Surrogate-model predictions

Compound; Theory; Remark; Result
Im-3m Nb(100) on Pnma Ca2Si(100); ML-estimated r2SCAN+rVV10; this method failed a lab check: work of separation; work of separation per unit area 1.8 J/m²
cubic NiAl(110) on top of tetragonal AgIn5Se8(001); ML-estimated r2SCAN+rVV10; this method failed a lab check: work of separation; work of separation per unit area 0.69 J/m²
orthorhombic HfSi2(010) on top of cubic SrPd2(100); ML-estimated r2SCAN+rVV10; -; work of separation per unit area 3 J/m²
hexagonal VP(10-10) on top of cubic BaZrO3(110); ML-estimated r2SCAN+rVV10; this method failed a lab check: work of separation; work of separation per unit area 1.55 J/m²
face-centered cubic Ni(100) on top of hexagonal MoSe2(0001); ML-estimated r2SCAN+rVV10; this method failed a lab check: work of separation; work of separation per unit area 1.52 J/m²
Fm-3m Au(110) on Fm-3m Co2MnSi(110); ML-estimated r2SCAN+rVV10; -; work of separation per unit area 2.98 J/m²
I4/mcm Co2B(211) on P63/mmc Ti3Al(10-10); ML-estimated r2SCAN+rVV10; -; work of separation per unit area 4.76 J/m²
tetragonal NbP(103) on top of C49 ZrSi2(021); ML-estimated r2SCAN+rVV10; -; work of separation per unit area 2.16 J/m²
body-centered cubic K(110) on top of tetragonal Sr4As2O(101); ML-estimated r2SCAN+rVV10; this method failed a lab check: work of separation; work of separation per unit area 0.42 J/m²
Mo2N(100)/Ca(111) interface; ML-estimated r2SCAN+rVV10; this method has passed no lab check, and failed one on pairs that react; interface separation energy 2.05 J/m²
tetragonal BaNb7O9(001) on top of hexagonal Co(10-10); ML-estimated r2SCAN+rVV10; -; work of separation per unit area 2.09 J/m²
cubic LaH2(110) on top of orthorhombic perovskite YScO3(110); ML-estimated r2SCAN+rVV10; this method failed a lab check: work of separation; work of separation per unit area 1.42 J/m²
cubic ZnSe(100) on top of monoclinic NdS2(010); ML-estimated r2SCAN+rVV10; -; work of separation per unit area 0.98 J/m²
Pm-3m ThTe(110) on P42/mnm Ti2N(111); ML-estimated r2SCAN+rVV10; -; work of separation per unit area 2.39 J/m²
hexagonal Zr5Si3(10-10) on top of cubic MgAg(100); ML-estimated r2SCAN+rVV10; -; work of separation per unit area 2.81 J/m²
O-terminated PtCoO2(01−11)/Pt(001) interface; ML-estimated r2SCAN+rVV10; this method has passed no lab check, and failed one on pairs that react; interface separation energy 2.29 J/m²